Machine-learning estimates, not calculations

At the ML-r2SCAN+rVV10 level, Pmmn Cu3Al(001) on Fd-3m LiZn(111) shows a work of separation of 1.84 J/m².
According to ML-r2SCAN+rVV10, Pm-3m ZrRu(111) on Fd-3m Pd13Te3(111) has a work of separation of 4.52 J/m².
According to ML-r2SCAN+rVV10, the cubic Li(110)/orthorhombic SrGd₂O₄(001) interface (remark: this method failed a lab check: work of separation) has a work of separation of 1.2 J/m².
At the ML-r2SCAN+rVV10 level, the cubic PbSe(100)/cubic ZnSe₂(110) interface shows a work of separation of 0.44 J/m².
According to ML-r2SCAN+rVV10, the trigonal Ta₂N(112̄1̄)/hexagonal MnBi(101̄0) interface has a work of separation of 2.02 J/m².
According to ML-r2SCAN+rVV10, the orthorhombic Pt₃Ge₂(001)/rhombohedral MoB₂(101̄4) interface has a work of separation of 2.49 J/m².
According to ML-r2SCAN+rVV10, Cmcm FeAl6(100) on Pnma CaTiO3(100) (remark: this method failed a lab check: work of separation) has a work of separation of 1.53 J/m².
According to ML-r2SCAN+rVV10, Ca(111)/Sr-terminated SrVO₃(001) (remark: this method has passed no lab check, and failed one on pairs that react) has a work of separation of 0.77 J/m².
According to ML-r2SCAN+rVV10, R-3c NdAlO3(0001) on P42/mnm TiO2(101) has a work of separation of 1.97 J/m².
At the ML-r2SCAN+rVV10 level, Fd-3m ScNi2(111) on F-43m BeTe(110) (remark: this method failed a lab check: work of separation) shows a work of separation of 1.68 J/m².
According to ML-r2SCAN+rVV10, the tetragonal In(101)/orthorhombic BaTiO₃(100) interface (remark: this method failed a lab check: work of separation) has a work of separation of 0.7 J/m².
According to ML-r2SCAN+rVV10, the tetragonal TiGa₃(101)/tetragonal W₅Si₃(100) interface has a work of separation of 2.89 J/m².
According to ML-r2SCAN+rVV10, the tetragonal CoGa₃(001)/cubic Cu(100) interface has a work of separation of 2.71 J/m².
According to ML-r2SCAN+rVV10, the TiSi₂(021) [Cmcm]/tetragonal NbAs(103) interface has a work of separation of 2.91 J/m².
According to ML-r2SCAN+rVV10, the hexagonal TaSi₂(0001)/tetragonal Cu₂CdSnS₄(001) interface (remark: this method failed a lab check: work of separation) has a work of separation of 1.69 J/m².
At the ML-r2SCAN+rVV10 level, the cubic ZnAl₂S₄(111)/rhombohedral KSmS₂(0001) interface shows a work of separation of 0.89 J/m².